Machine-learning estimates, not calculations

| crystal | symmetry | system | theory | result |
|---|---|---|---|---|
| zinc-blende GaAs | F-43m | Cu on Ga's site next to Mg on Ga's site | ML-estimated HSE06 | binding energy of the complex (Cu_Ga^{0} + Mg_Ga^{-} -> (Cu_Ga–Mg_Ga)^{-}, energy cost of separating the pair) 0.07 eV |
| m-hafnium dioxide | - | complex of a substitutional bromine impurity at the oxygen site and a substitutional beryllium impurity at the hafnium site | ML-predicted HSE06 | binding energy of the complex (Be_Hf^{0} + Br_O^{3+} -> (Be_Hf–Br_O)^{3+}, energy cost of separating the pair) 3.02 eV |
| Si (elemental silicon) | - | complex of fluorine at an interstitial site and beryllium at an interstitial site | ML-predicted HSE06 | binding energy of the complex (Be_i^{0} + F_i^{+} -> (Be_i–F_i)^{+}, energy cost of separating the pair) 1.23 eV |
| α-quartz silicon(IV) oxide | P3_221 | complex of lithium at an interstitial site and a substitutional strontium impurity at the silicon site | surrogate HSE06 | binding energy of the complex (neutral defects, energy cost of separating the pair) 7.1 eV |
| AlN (aluminium nitride) | - | complex of a substitutional niobium impurity at the aluminum site and a substitutional iron impurity at the aluminum site | estimated HSE06 | binding energy of the complex (EF at midgap, energy cost of separating the pair) 0.73 eV |
| Ge (germanium) | - | complex of sulfur on a lattice site and oxygen on a lattice site | ML-estimated HSE06 | binding energy of the complex (O_Ge^{+} + S_Ge^{+} -> (O_Ge–S_Ge)^{2+}, energy cost of separating the pair) 2.27 eV |
| c-boron nitride | - | complex of nickel at an interstitial site and a substitutional sodium impurity at the boron site | ML-HSE06 | binding energy of the complex (Na_B^{-} + Ni_i^{+} -> (Na_B–Ni_i)^{0}, energy cost of separating the pair) 3.19 eV |
| wurtzite GaN | P63mc | Zr on Ga's site next to interstitial Be | ML-estimated HSE06 | binding energy of the complex (Zr_Ga^{+} + Be_i^{2+} -> (Zr_Ga–Be_i)^{3+}, energy cost of separating the pair) -0.85 eV |
| 2H-molybdenum(IV) sulfide | P6_3/mmc | complex of a vacant sulfur site and a substitutional hafnium impurity at the molybdenum site | surrogate HSE06 | binding energy of the complex (Hf_Mo^{-} + Va_S^{0} -> (Hf_Mo–Va_S)^{-}, energy cost of separating the pair) 0.44 eV |
| ordered Hf0.5Zr0.5O2 | Pc | complex of a substitutional cadmium impurity at the zirconium site and a substitutional calcium impurity at the zirconium site, ordered alloy phase | ML-HSE06 | binding energy of the complex (Ca_Zr^{0} + Cd_Zr^{-} -> (Ca_Zr–Cd_Zr)^{-}, energy cost of separating the pair) 0.8 eV |
| GaP (gallium monophosphide) | - | complex of a substitutional tantalum impurity at the gallium site and a substitutional beryllium impurity at the gallium site | estimated HSE06 | binding energy of the complex (Be_Ga^{-} + Ta_Ga^{+} -> (Be_Ga–Ta_Ga)^{0}, energy cost of separating the pair) 0.41 eV |
| hexagonal lanthanum(III) oxide | P-3m1 | complex of chromium at an interstitial site and a substitutional titanium impurity at the lanthanum site | surrogate HSE06 | binding energy of the complex (EF at the CBM, energy cost of separating the pair) 0.59 eV |